Approximate values from a learned model for possibly hypothetical materials.

When Ca2 Cu4 Mn5 in No. 69 is calculated with ML-r2SCAN, the plasmonic figure of merit −ε′/ε″ at 633 nm is 0.26.

When Sr2Pd3AgZn4 in P-4m2 is calculated with ML-r2SCAN, the plasmonic figure of merit −ε′/ε″ at 633 nm is 1.14.

When Mo1 Rh1 Ta1 in No. 62 is calculated with ML-r2SCAN, the plasmonic figure of merit −ε′/ε″ at 633 nm is 0.02.

When Ga12 La3 Nb4 Ta10 Y3 in No. 63 is calculated with ML-r2SCAN, the plasmonic figure of merit −ε′/ε″ at 633 nm is 0.01.

We ran ML-r2SCAN on Co1 Ni1 Ti1 Zn1 in No. 216 and found that its plasmonic figure of merit −ε′/ε″ at 633 nm is 0.00.

We ran ML-r2SCAN on Au6 Ca2 La1 in No. 191 and found that its plasmonic figure of merit −ε′/ε″ at 633 nm is 0.49.

When In2 Ir1 Mg1 in No. 63 is calculated with ML-r2SCAN, the plasmonic figure of merit −ε′/ε″ at 633 nm is 0.24.

We ran ML-r2SCAN on Cu1 Si1 Sn3 Sr3 Zn4 in No. 187 and found that its plasmonic figure of merit −ε′/ε″ at 633 nm is 0.00.